Estimates for ideal, clean interfaces

cubic Ni(110) on a cubic Nb$_3$Sn(100) substrate was studied in ML-r2SCAN+rVV10, where its work of separation per unit area equals 4.32 J/m^2.

Within ML-r2SCAN+rVV10, orthorhombic ScGe$_2$(021) on a cubic ErMg(100) substrate is found to have a work of separation per unit area of 2.81 J/m^2.

Within ML-r2SCAN+rVV10, cubic YPd$_3$(111) on a hexagonal NbN(10$\bar{1}$0) substrate is found to have a work of separation per unit area of 2.26 J/m^2.

Cmcm YSi(001) on P-6m2 WN(0001) was studied in ML-r2SCAN+rVV10, where its work of separation per unit area equals 3.69 J/m^2.